Wherever a method is named below, the value is a machine-learned estimate of what it would give, not a calculation or measurement. Some random noise has been added.

If you need the binding energy (separated minus paired, all defects neutral) for Si at a site normally held by O and vanadium at a site normally held by Ti on neighbouring sites in SrTiO3, ML-predicted HSE06 gives 2.7 eV.
We report the ML-predicted r2SCAN segregation energy (negative when the best interface site is more stable than a site inside the semiconductor) for one Zn atom in an interstitial position at the interface between Au and Si(110) (remark: an idealized interface) as -2.7 eV.
Based on ML-predicted HSE06, the sequential binding energy (energy with which the preformed neutral cluster holds one further neutral interstitial) for a single N2V defect in silicon with interstitial Ag attached is estimated at 3.61 eV.
For the Fe-on-Ga substitution directly beside Mo on the Ga sublattice in GaSb (F-43m) (remark: all defects neutral), the ML-predicted HSE06 binding energy is about 0.4 eV.
Using ML-predicted r2SCAN, we find that the interfacial segregation energy (energy at the preferred interface site, taking the semiconductor interior as zero) for Ge occupying one Si site sitting between the PdGa5 (relaxed from COD 1522867) film and the Si(110) surface (remark: an idealized interface) is -0.3 eV.
The predicted neutral binding energy (referenced to the two isolated neutral defects, positive if pairing is favoured) for GaAs containing an extra Pt atom between lattice sites and interstitial Zn as nearest neighbours, using ML-predicted HSE06, is 0.71 eV.
For the total neutral-cluster binding energy of a dopant-vacancy complex of composition GaMg3V in silicon, ML-predicted HSE06 yields 6.02 eV.
